Machine-learning estimates for real and hypothetical materials (not simulated directly).

ML-r2SCAN+U predicts that Li2CoSnO4 in C2 (remark: without LO-TO splitting) has a highest optical phonon frequency at Γ of 618 cm^-1.
ML-r2SCAN+U predicts that KCuCoF6 in P4/mmm, #123 (remark: without LO-TO splitting) has a highest optical phonon frequency at Γ of 573 cm^-1.
ML-r²SCAN gives non-crystalline Hf25.5Si7La1O66.5 (remark: a learned potential made the glass) a DC dielectric constant of 15.1.
ML-r²SCAN gives a dilute Ba solute in Zn in Im-3m a solution energy relative to the elemental solute of 2.46 eV.
ML-r²SCAN gives amorphous SiO2/HfO2 with a dipole layer of Te oxide (remark: a learned potential made the glass; this method failed a lab check; the HfO2 is largely crystalline) a threshold voltage shift of -0.913 V.
an ML model of a learned potential predicts that non-crystalline arsenic-antimony-selenium (7 at.% As, 20 at.% Sb and 73 at.% Se) has a density of 4.81 g cm⁻³.
ML-r²SCAN gives V4Mn3Ru in Pmmm, #47 a bulk modulus of 111 GPa.
ML-r2SCAN+rVV10 with HSE06 band edges predicts that a cobalt (0001) coating on strontium fluoride (111) has a ΦBn of 3.45 eV.
ML-r²SCAN gives amorphous Hf60La26Al14 oxynitride with 15% N (remark: a learned potential made the glass) a DC dielectric constant of 20.7.
ML-r²SCAN predicts that Zr15InSi16 in Cm has a predicted VBM–CBM gap of 0.00 eV.
ML-r2SCAN+rVV10 with HSE06 band edges gives marcasite-type nickel diantimonide (010) deposited on tetragonal tungsten trioxide (001) (remark: this method failed a lab check) a ΦBn of -0.52 eV.
ML-r2SCAN, quasi-harmonic to first order gives YCr2Ge2 in I4/mmm, #139 a direction-averaged linear expansion coefficient αL(300 K) computed with the r2SCAN functional of 12.1 ppm/K.